Approximate values from a learned model for real and hypothetical materials.

[ML-r2SCAN] cubic Gd3Sb5O12 (space group I-43m, no. 217): CB1–CB2 separation within the CBM spin channel = 0.0 eV